Machine-learning estimates, not calculations

Task: estimate the surrogate HSE06 result for Hf on W's site next to a vacancy of W in 2H-WSe2 [P63/mmc].
Answer: pairing energy (positive = bound) for Hf_W (q = -2) + V_W (q = -1) ⇌ (Hf_W-V_W) (q = -3) 0.16 eV

Q: What does estimated HSE06 give for a magnesium-on-titanium substitution paired with a beryllium-on-titanium substitution in rutile (TiO2) (remark: shallow levels aren't counted)?
A: The (0/-2) level relative to the valence band maximum is 0.63 eV.

Task: estimate the estimated HSE06 result for a lithium interstitial paired with a scandium-on-zinc substitution in ZnO.
Answer: pairing energy (positive = bound) for E_F = E_v + E_g/2 -0.5 eV

Q: What does ML-r2SCAN give for As_i migration in θ-Al2O3 [C2/m, #12] (triply positive)?
A: The migration barrier is 1.09 eV.

Q: What does ML-estimated HSE06 give for a beryllium interstitial paired with a sulfur-on-nitrogen substitution in AlN?
A: The pairing energy (positive = bound) for neutral defects is 0.44 eV.

Task: estimate the ML-HSE06 result for a fluorine-on-oxygen substitution paired with a beryllium-on-hafnium substitution in monoclinic HfO2.
Answer: pairing energy (positive = bound) for Be_Hf (q = +1) + F_O (q = +1) ⇌ (Be_Hf-F_O) (q = +2) 0.37 eV

Task: estimate the surrogate r2SCAN result for K_i migration in rutile SnO2 [P4_2/mnm, #136] (singly positive).
Answer: migration barrier 0.43 eV

Q: What does ML-r2SCAN give for V_N-mediated Cr_N diffusion in TiN?
A: The migration barrier is 3.84 eV.

Task: estimate the estimated HSE06 result for a tin-on-hafnium substitution paired with an aluminum-on-silicon substitution in zircon-type HfSiO4.
Answer: pairing energy (positive = bound) for Al_Si (q = -1) + Sn_Hf (q = 0) ⇌ (Al_Si-Sn_Hf) (q = -1) 0.17 eV

Q: What does ML-estimated r2SCAN give for B migration by the interstitial mechanism in ZrO2 [P42/nmc] (tetragonal, charge -1)?
A: The migration barrier is 1.62 eV.

Task: estimate the surrogate r2SCAN result for V_Te-mediated S_Te diffusion in CdTe (net charge 0).
Answer: migration barrier 1.82 eV

Task: estimate the estimated HSE06 result for a zirconium-on-indium substitution paired with a beryllium-on-indium substitution in c-In2O3.
Answer: pairing energy (positive = bound) for neutral defects 1.99 eV

Task: estimate the estimated r2SCAN result for Sb_i migration in GaP (triply positive).
Answer: migration barrier 1.63 eV

Q: What does surrogate HSE06 give for As on Si's site next to Li on Si's site in Si2N2O [Cmc21] (remark: shallow levels aren't counted)?
A: The (0/-1) level relative to the valence band maximum is 1.92 eV.

Q: What does ML-HSE06 give for a fluorine interstitial paired with a scandium-on-tin substitution in α-SnO?
A: The pairing energy (positive = bound) for neutral defects is 1.17 eV.

Q: What does estimated HSE06 give for Sn on Si's site next to interstitial Fe in diamond cubic Si [Fd-3m]?
A: The pairing energy (positive = bound) for Sn_Si (q = 0) + Fe_i (q = +1) ⇌ (Sn_Si-Fe_i) (q = +1) is 0.04 eV.